Properties predicted by machine learning:

| formula | functional | remark | estimated optical gap E_opt from Tauc extrapolation [eV] |
|---|---|---|---|
| melt-quenched amorphous Nb₀.₉₂Zn₀.₀₈Ox | ML-r2SCAN with HSE06's shift | a learned potential made the glass; this method failed a lab check | 4.15 |
| melt-quenched amorphous B₀.₆₉Mg₀.₁₈Si₀.₁₃O₁.₄₈ | ML-r2SCAN with HSE06's shift | a learned potential made the glass; this method failed a lab check | 7.30 |
| melt-quenched amorphous aluminum silicon boron oxynitride (Al₀.₄₂Si₀.₃₇B₀.₂₁O₀.₉₃₂N₀.₅₀₂) | ML-r2SCAN with HSE06's shift | a learned potential made the glass; this method failed a lab check | 5.32 |
| amorphous Si85Hf11B4 oxide | ML-r2SCAN with HSE06's shift | a learned potential made the glass; this method failed a lab check | 6.69 |
| amorphous P22S78 | ML-r2SCAN with HSE06's shift | a learned potential made the glass; this method failed a lab check | 2.68 |
| melt-quenched amorphous Se₀.₃₄S₀.₂₉P₀.₁₉As₀.₁₈ | ML-r2SCAN with HSE06's shift | a learned potential made the glass; this method failed a lab check | 1.87 |
| amorphous Sb81Sr19 oxide | ML-r2SCAN with HSE06's shift | a learned potential made the glass; this method failed a lab check | 3.16 |
| amorphous Ti33Hf30Y21Al16 oxide | ML-r2SCAN with HSE06's shift | a learned potential made the glass; this method failed a lab check | 4.39 |
| melt-quenched amorphous Hf₀.₄₅Al₀.₄Si₀.₁₅O₁.₈ | ML-r2SCAN with HSE06's shift | a learned potential made the glass; this method failed a lab check | 5.84 |
| melt-quenched amorphous Ge₀.₃₉Te₀.₃₂Si₀.₂₉ | ML-r2SCAN with HSE06's shift | a learned potential made the glass; this method failed a lab check | 0.60 |
| melt-quenched amorphous Ba₀.₅₁Y₀.₁₉La₀.₁₅Zr₀.₁₅O₁.₃₂ | ML-r2SCAN with HSE06's shift | a learned potential made the glass; this method failed a lab check | 4.56 |
| melt-quenched amorphous Si₀.₃₉Al₀.₃₄Bi₀.₂₇O₁.₆₉ | ML-r2SCAN with HSE06's shift | a learned potential made the glass; this method failed a lab check | 4.37 |
| melt-quenched amorphous Se₀.₅₃As₀.₃₇Sb₀.₁ | ML-r2SCAN with HSE06's shift | a learned potential made the glass; this method failed a lab check | 1.41 |
| amorphous Si76Al24 oxynitride with 46% N | ML-r2SCAN with HSE06's shift | a learned potential made the glass; this method failed a lab check | 5.27 |
| amorphous Ge37Ga36Se27 | ML-r2SCAN with HSE06's shift | a learned potential made the glass; this method failed a lab check | 0.81 |
| melt-quenched amorphous silicon aluminum calcium oxynitride (Si₀.₇₈Al₀.₁₃Ca₀.₀₉O₁.₀₈₂N₀.₅₀₉) | ML-r2SCAN with HSE06's shift | a learned potential made the glass; this method failed a lab check | 5.53 |